Machine-learning estimates, not calculations

Compound & Functional & Remark & Work of separation [J/m²] \\
\hline
NaI(100) [Fm$\bar{3}$m]/NaYS$_2$(10$\bar{1}$4) [R$\bar{3}$m] stack & ML-estimated r2SCAN+rVV10 & - & 0.27 \\
I-42m Cu2ZnSiTe4(001) on C2/m SrBi2O4(100) & ML-estimated r2SCAN+rVV10 & - & 0.38 \\
Pd(110) [Fm$\bar{3}$m]/GeSe(100) [Pnma] stack & ML-estimated r2SCAN+rVV10 & this method failed a lab check: work of separation & 2.6 \\
Mg$_2$V$_2$O$_7$(001) [P$\bar{1}$]/Bi$_4$O$_7$(010) [P$\bar{1}$] stack & ML-estimated r2SCAN+rVV10 & - & 0.89 \\
Mo$_3$Si(110) [Pm$\bar{3}$n]/Rb$_2$Se(111) [Fm$\bar{3}$m] stack & ML-estimated r2SCAN+rVV10 & this method failed a lab check: work of separation & 0.96 \\
Te(10$\bar{1}$0) [P3$_1$21]/CuGaO$_2$(01$\bar{1}$2) [R$\bar{3}$m] stack & ML-estimated r2SCAN+rVV10 & - & 0.5 \\
NdRhO$_3$(001) [Pnma]/Si$_3$N$_4$(10$\bar{1}$0) [P31c] stack & ML-estimated r2SCAN+rVV10 & - & 3.97 \\
Cmc21 WP2(021) on Fm-3m SrSe(100) & ML-estimated r2SCAN+rVV10 & this method failed a lab check: work of separation & 0.56 \\